Q: What does ML-DFT (r2SCAN) give for a neutral O vacancy in CaSn2O5 (space group Cmce) (O-rich)?
A: The formation energy is 3.59 eV.

Task: estimate the ML-DFT (r2SCAN) result for an orthorhombic CaFe₂Si(131) slab (space group Cmcm).
Answer: surface energy 1.32 J/m²

Task: estimate the ML-DFT (r2SCAN) result for orthorhombic Ge₂SiO₆ (space group Pnma).
Answer: formation energy -2.11 eV per atom

Q: What does ML-DFT (r2SCAN) give for the (101) surface of Mn3NiSb3 (space group Pnma)?
A: The surface energy is 0.73 J/m².